Estimates for ideal, clean interfaces

Within estimated r2SCAN+rVV10, bcc W (111) covered by cubic LaRh2 (100) is found to have a separation work of 4.3 J m-2.
Ti5Si3 (10−10) (Mn5Si3 structure) covered by Al3Sc (111) was studied in estimated r2SCAN+rVV10 (remark: this method has passed no lab check, and failed one on pairs that react), where its ideal work of separation (W_sep) equals 2.7 J m-2.
cubic PbS (110) covered by orthorhombic ScAlN2 (110) [wurtzite (10-10)] was studied in estimated r2SCAN+rVV10, where its separation work equals 1.1 J m-2.
SiO2 (110) [I-42d] covered by orthorhombic PdGe (101) was studied in estimated r2SCAN+rVV10 (remark: this method failed a lab check: work of separation), where its separation work equals 1.2 J m-2.
trigonal Ti2O (10-10) covered by hexagonal YGa2 (10-11) was studied in estimated r2SCAN+rVV10, where its separation work equals 3.1 J m-2.
cubic NaCl (100) covered by hexagonal Ru (10-11) was studied in estimated r2SCAN+rVV10 (remark: this method failed a lab check: work of separation), where its separation work equals 0.5 J m-2.
rhombohedral KTbS2 (0001) covered by trigonal HfS2 (0001) was studied in estimated r2SCAN+rVV10, where its separation work equals 0.3 J m-2.
Within estimated r2SCAN+rVV10, hexagonal Ti2AlC (0001) covered by L12 Ni3Si (111) is found to have a separation work of 5 J m-2.
Within estimated r2SCAN+rVV10, monoclinic NbTe2 (20-1) covered by bcc Li (100) is found to have a separation work of 1.5 J m-2.
Within estimated r2SCAN+rVV10, cubic BaZrO3 (110) covered by fcc Au (110) (remark: this method failed a lab check: work of separation) is found to have a separation work of 1.1 J m-2.
Within estimated r2SCAN+rVV10, Fd-3m LuRh2(111) on Fd-3m YNi2(111) is found to have a separation work of 4.8 J m-2.
HfN (110) (rock salt structure) covered by Cu (001) was studied in estimated r2SCAN+rVV10 (remark: this method has passed no lab check, and failed one on pairs that react), where its ideal work of separation (W_sep) equals 3 J m-2.
orthorhombic Te2SO7 (110) covered by cubic Ir (111) was studied in estimated r2SCAN+rVV10 (remark: this method failed a lab check: work of separation), where its separation work equals 1.1 J m-2.
hexagonal Mg (10-11) covered by tetragonal Hf3Si2 (110) was studied in estimated r2SCAN+rVV10, where its separation work equals 2.6 J m-2.
cubic Ge (110) covered by hexagonal K3P (10-10) was studied in estimated r2SCAN+rVV10, where its separation work equals 0.9 J m-2.
Within estimated r2SCAN+rVV10, LiGaO2 (010) (β-NaFeO2 structure) covered by NiAl (110) (remark: this method failed a lab check: a work of adhesion's change between two substrates) is found to have an ideal work of separation (W_sep) of 1.6 J m-2.
Within estimated r2SCAN+rVV10, Pd(111) on MgTiO3(10−14) (ilmenite structure) (remark: this method failed a lab check: a work of adhesion's change between two substrates) is found to have an ideal work of separation (W_sep) of 1.2 J m-2.
hexagonal GaN (10-10) covered by cubic TaN (100) was studied in estimated r2SCAN+rVV10 (remark: this method failed a lab check: work of separation), where its separation work equals 2.5 J m-2.
η′-Cu6Sn5 (001) covered by hexagonal MnAs (10-10) was studied in estimated r2SCAN+rVV10, where its separation work equals 1.7 J m-2.
tetragonal PdHg (101) covered by orthorhombic Pd3S (001) was studied in estimated r2SCAN+rVV10, where its separation work equals 2 J m-2.
Within estimated r2SCAN+rVV10, I4/mcm Mo5Si3(100) on I4/mmm Ca4P2O(001) (remark: this method failed a lab check: work of separation) is found to have a separation work of 2.1 J m-2.
cubic ScPt3 (110) covered by fcc Pt (111) was studied in estimated r2SCAN+rVV10, where its separation work equals 4 J m-2.
Within estimated r2SCAN+rVV10, orthorhombic CaMnO3 (010) covered by scheelite-type CaZnF4 (001) is found to have a separation work of 1.7 J m-2.
P-43m Cu3NbSe4(110) on Fm-3m AgCl(100) was studied in estimated r2SCAN+rVV10, where its separation work equals 0.6 J m-2.
cubic Sc3InN (100) covered by B2 ErMg (110) was studied in estimated r2SCAN+rVV10, where its separation work equals 2.2 J m-2.
Within estimated r2SCAN+rVV10, cubic K2SnCl6 (100) covered by cubic C (100) is found to have a separation work of 0.4 J m-2.
Fddd TiSi2(010) on Immm CsS(011) was studied in estimated r2SCAN+rVV10 (remark: this method failed a lab check: work of separation), where its separation work equals 0.4 J m-2.
Within estimated r2SCAN+rVV10, rhombohedral B6P (10-11) covered by orthorhombic W2C (010) (remark: this method failed a lab check: work of separation) is found to have a separation work of 4.5 J m-2.
Within estimated r2SCAN+rVV10, rhombohedral RbTbS2 (10-14) covered by bcc Mo (110) (remark: this method failed a lab check: work of separation) is found to have a separation work of 1.6 J m-2.
Within estimated r2SCAN+rVV10, tetragonal AgGaSe2 (103) covered by cubic CaO (100) is found to have a separation work of 0.5 J m-2.
Within estimated r2SCAN+rVV10, Fd-3m LuRh2(110) on Ia-3 Dy2O3(110) (remark: this method failed a lab check: work of separation) is found to have a separation work of 1.9 J m-2.
Within estimated r2SCAN+rVV10, rhombohedral Sb2Te3 (0001) covered by orthorhombic AgCu2PS4 (010) is found to have a separation work of 0.3 J m-2.